| compound | theory | density [g/cm³] |
|---|---|---|
| glassy Si27.5Y10.7O43.3N18.5 | an ML model of a learned potential | 3.40 |
| amorphous As42Se44Ga14 | an ML model of a learned potential | 4.50 |
| glassy arsenic-tellurium-selenium (28 at.% As, 53 at.% Te and 19 at.% Se) | an ML model of a learned potential | 5.21 |
| amorphous As77Ta23 oxynitride with 9% N | an ML model of a learned potential | 4.66 |
| glassy germanium-selenium-sulfur (7 at.% Ge, 45 at.% Se and 48 at.% S) | an ML model of a learned potential | 3.06 |
| glassy AsO9 | an ML model of a learned potential | 3.45 |
| glassy gallium-arsenic-tellurium-selenium-sulfur (13 at.% Ga, 17 at.% As, 11 at.% Te, 18 at.% Se and 41 at.% S) | an ML model of a learned potential | 3.81 |
| glassy arsenic-antimony-sulfur (20 at.% As, 39 at.% Sb and 41 at.% S) | an ML model of a learned potential | 4.44 |